Surrogate-model predictions

Within estimated HSE, P_Ga-Nᵢ in monoclinic gallium oxide is found to have a binding energy of the complex (positive means attraction) for Fermi energy at the conduction band edge of 1.24 eV.
Lu_Si-Lu_Si in hafnium silicate (I4₁/amd, No. 141) was studied in surrogate HSE, where its binding energy of the complex (positive means attraction) for Lu_Si⁰ + Lu_Si⁰ → (Lu_Si–Lu_Si)⁰ equals 0.53 eV.
Within ML-estimated HSE, As_Si-La_Si in zinc-blende SiGe (F4̄3m, No. 216) (ordered alloy) is found to have a binding energy of the complex (positive means attraction) for Fermi energy at the valence band edge of 0.02 eV.
Within ML-estimated HSE, Zr_Hf-Cuᵢ in ferroelectric orthorhombic hafnium oxide is found to have a binding energy of the complex (positive means attraction) for Zr_Hf⁻ + Cuᵢ²⁻ → (Zr_Hf–Cuᵢ)³⁻ of 0.34 eV.
In_Ge-Na_Ge in germanium was studied in ML-HSE, where its binding energy of the complex (positive means attraction) for In_Ge⁻ + Na_Ge⁻ + h⁺ → (In_Ge–Na_Ge)⁻ equals 0.8 eV.
Within surrogate HSE, Si_Ga-Nᵢ in gallium arsenide is found to have a binding energy of the complex (positive means attraction) for neutral pair from neutral constituents of 1.61 eV.
Within ML-predicted HSE, interstitial C next to interstitial F in rutile GeO2 (P42/mnm) is found to have a binding energy of the complex (positive means attraction) for neutral pair from neutral constituents of 3.19 eV.
Within ML-predicted HSE, a vacancy of P next to interstitial Ga in zinc-blende GaP (F-43m) is found to have a binding energy of the complex (positive means attraction) for V_P⁰ + Gaᵢ⁺ → (V_P–Gaᵢ)⁺ of 2.54 eV.
Within estimated HSE, Al_Sr-Hᵢ in antiferrodistortive strontium titanate is found to have a binding energy of the complex (positive means attraction) for Fermi level at the host's own trapped hole's level of 0.37 eV.
Within ML-estimated HSE, Bi_C-Se_Si in 4H-silicon carbide is found to have a binding energy of the complex (positive means attraction) for Fermi energy at the conduction band edge of 1.22 eV.
W on Ga's site next to interstitial Fe in wurtzite GaN (P63mc) was studied in ML-estimated HSE, where its binding energy of the complex (positive means attraction) for W_Ga²⁺ + Feᵢ⁺ → (W_Ga–Feᵢ)³⁺ equals -0.56 eV.
Within surrogate HSE, Mg_Al-Sc_Al in α-alumina (R3̄c, No. 167) is found to have a binding energy of the complex (positive means attraction) for Mg_Al⁻ + Sc_Al⁰ → (Mg_Al–Sc_Al)⁻ of 0.04 eV.
Within ML-estimated HSE, In on Zr's site next to interstitial C in HfZrO4 (Pc) (an ordered alloy) is found to have a binding energy of the complex (positive means attraction) for In_Zr⁻ + Cᵢ²⁻ → (In_Zr–Cᵢ)³⁻ of -0.04 eV.
Within ML-HSE, Mo on Zn's site next to a vacancy of Zn in wurtzite ZnO (P63mc) is found to have a binding energy of the complex (positive means attraction) for neutral pair from neutral constituents of 4.74 eV.
Within surrogate HSE, Ag_Ti-P_O in anatase titanium dioxide is found to have a binding energy of the complex (positive means attraction) for Ag_Ti³⁻ + P_O⁷⁺ → (Ag_Ti–P_O)⁴⁺ of 3.12 eV.
Nb_Si-Crᵢ in alpha-quartz silica was studied in ML-HSE, where its binding energy of the complex (positive means attraction) for Nb_Si⁻ + Crᵢ⁰ → (Nb_Si–Crᵢ)⁻ equals 1.27 eV.
Within ML-HSE, Ca_Mo-W_Mo in 2H-molybdenum disulfide is found to have a binding energy of the complex (positive means attraction) for Ca_Mo⁰ + W_Mo⁰ → (Ca_Mo–W_Mo)⁰ of 0.1 eV.
P on Ga's site next to a vacancy of In in InGaZnO4 (P2/m) (an ordered alloy) was studied in ML-predicted HSE, where its binding energy of the complex (positive means attraction) for Fermi energy at mid-gap equals 2.03 eV.
F_O-Cuᵢ in monoclinic zirconia was studied in estimated HSE, where its binding energy of the complex (positive means attraction) for F_O⁰ + Cuᵢ⁻ → (F_O–Cuᵢ)⁻ equals 0.46 eV.
C_N-Si_B in zinc-blende boron nitride was studied in estimated HSE, where its binding energy of the complex (positive means attraction) for neutral pair from neutral constituents equals 5.78 eV.
Within surrogate HSE, Bi_Si-Cuᵢ in silicon is found to have a binding energy of the complex (positive means attraction) for Fermi energy at mid-gap of -0.39 eV.
Within estimated HSE, Nb_Al-Oᵢ in aluminum nitride is found to have a binding energy of the complex (positive means attraction) for Nb_Al⁺ + Oᵢ²⁻ → (Nb_Al–Oᵢ)⁻ of 2 eV.
Sb_In-Pᵢ in indium phosphide was studied in surrogate HSE, where its binding energy of the complex (positive means attraction) for Sb_In⁺ + Pᵢ⁺ → (Sb_In–Pᵢ)²⁺ equals 0.24 eV.
Within ML-predicted HSE, P_O-Ti_In in bixbyite indium oxide (Ia3̄, No. 206) is found to have a binding energy of the complex (positive means attraction) for P_O³⁺ + Ti_In⁺ → (P_O–Ti_In)⁴⁺ of -0.28 eV.